Surrogate-model predictions

zinc-blende GaAs in F-43m, sodium at a gallium site next to an extra, interstitial fluorine atom by surrogate HSE06 -> binding energy of the pair in charge state +1 0.97 eV
monoclinic HfO2, H interstitial beside a Mo atom occupying a Hf site by ML-estimated HSE06 (remark: shallow levels aren't counted) -> transition level above valence band (+2/+1) 2.99 eV
3C-SiC, Be at a Si site next to F on the Si site by surrogate HSE06 (remark: shallow levels aren't counted) -> position of the +1/0 level above the VBM 1.14 eV
bulk hexagonal BN, Cl on the N sublattice and the C interstitial on neighbouring sites by ML-estimated HSE06 -> energy lowering upon pairing, Cl_N(0) + C_i(0) → Cl_N–C_i(0) 4.28 eV